Machine-learning estimates, not calculations

Crystal, Theory, Interfacial work of separation [J m⁻²]
tetragonal V8N(100)/cubic NbO(110) interface, ML-r²SCAN+rVV10, 3.25
monoclinic HfS3(001)/cubic TbNiSb(110) interface, ML-r²SCAN+rVV10, 1.3
rhombohedral Ti5Al2C3(0001)/cubic HfW2(100) interface, ML-r²SCAN+rVV10, 4.32
R-3m Sb2Te3(0001) on P-3m1 SrMg2Sb2(0001), ML-r²SCAN+rVV10, 0.38